# Learned estimates of DFT results for real and hypothetical materials (not simulated directly)

With ML-DFT (r2SCAN), we obtain for K₇AgRh₄I₂₁F₃ in P4₂/mnm a ρ of 4.55 g/cm^3. With ML-DFT (r2SCAN), we obtain for Sc₂V₂SbAu₅ in P4/mmm a ρ of 11.7 g/cm^3. Calculations on CdZn₁₅Si₁₅As₃₂Po in P4̄ with ML-HSEsol yield a ρ of 4.99 g/cm^3. With ML-DFT (r2SCAN), we obtain for Na₃Sr₃LaScO₂ in P321 a ρ of 2.62 g/cm^3. With ML-r2SCAN+rVV10, we obtain for Sc₄InTe₃ in Pm3̄m a ρ of 5.61 g/cm^3. With ML-r2SCAN+rVV10, we obtain for Ga4BiAs3 in P-43m a ρ of 6.00 g/cm^3. Calculations on Hf₆Zr₉Ti₁₀Pt₁₅ in Pmc2₁ with ML-DFT (r2SCAN) yield a ρ of 12.1 g/cm^3. Calculations on MgCo3O(PO4)3 in P21/m with ML-r2SCAN+U yield a ρ of 3.75 g/cm^3. Calculations on Mg₃ScIn₃Pd in P4/mmm with ML-DFT (r2SCAN) yield a ρ of 5.57 g/cm^3. Calculations on AgMn₂AlSe₄ in I4̄ with ML-r2SCAN+rVV10 yield a ρ of 4.74 g/cm^3. With ML-DFT (r2SCAN), we obtain for MnRh₄Pt₇ in P1̄ a ρ of 17.3 g/cm^3. Calculations on C₈H₁₀Cl₂O₄Pb₂ in P2₁/c with ML-r2SCAN+rVV10 yield a ρ of 3.74 g/cm^3.